Read every value below as a machine-learned estimate of what the stated method would give, not as a calculation or measurement. Some random noise has been added.

The pair dissociation energy (energy needed to split the neutral pair into isolated neutral defects) for interstitial Mn adjacent to one O atom in an interstitial position in cuprite Cu2O, according to ML-predicted HSE06, is 2.7 eV.
Turning to Mo(110) on rhombohedral perovskite-type LaAlO3(10-10) with 2.9e14 atoms/cm² of Si where the two meet (remark: this method failed a lab check: a work of adhesion's change between two substrates), the ML-predicted r2SCAN+rVV10 interfacial work of separation (both surfaces relaxed, impurity retained by the one that binds it more strongly) amounts to 1.29 J/m2.
For a substitutional Fe atom and interstitial B side by side in germanium (remark: all defects neutral), we find the ML-predicted HSE06 defect-pair binding energy to be 2.2 eV.
The ML-predicted r2SCAN interface segregation energy (lowest-energy interface site minus semiconductor bulk site) for an interface between La (fcc) and Si(001) containing a single Se atom replacing Si (remark: an idealized interface) is -2.7 eV.
What does ML-predicted HSE06 give for the pair binding energy of the nearest-neighbour configuration of Re at a site normally held by Si and interstitial Li in SiGe, ordered as zinc blende (the real alloy is random) (remark: all defects neutral)? 1.5 eV.
When the nearest-neighbour configuration of a single N atom replacing Se and Ga at a site normally held by Zn in zinc-blende ZnSe is treated with ML-predicted HSE06, the binding energy (energy released when two neutral defects form a neutral pair) is about 2.9 eV.
The ML-predicted HSE06 data give the binding energy of the added interstitial for the defect in germanium made by adding the N interstitial to a monovacancy with two Si substituted in its first shell (remark: all defects neutral) as 4.3 eV.
Within the ML-predicted r2SCAN approximation, the interface segregation energy (lowest-energy interface site minus semiconductor bulk site) for an interstitial Ni atom at the interface that Ge(110) forms with Be (remark: an idealized interface) takes the value -1.9 eV.
Our ML-predicted HSE06 estimate of the incremental binding energy (separate cluster and interstitial minus the combined complex, all neutral) for a single vanadium interstitial attached to a vacant site bordered by four C in substitutional positions in Si is 2.86 eV.
Question: For a defect pair in fluorite CeO2 with an extra F atom between lattice sites next to the Cl_O substitutional defect, what is the binding energy (separated minus paired, all defects neutral) in ML-predicted HSE06? Answer: 2.1 eV.
Checked the ML-predicted HSE06 pair stabilization energy (energy saved by combining two neutral defects into a neutral complex) for substitutional Sr next to Ta occupying one Si site in Si (Fd-3m) and got 3.3 eV.
ML-predicted r2SCAN+rVV10 | Ta-ended ε-TaN-type TaN(0001) covered first with 2.9 atoms of S per square nanometre and then with Ni(111) (remark: this method has passed no lab check, and failed one on pairs that react) | relaxed work of separation (cost per unit area of detaching the film, with the impurity on the more favourable face) | about 3.92 J/m2
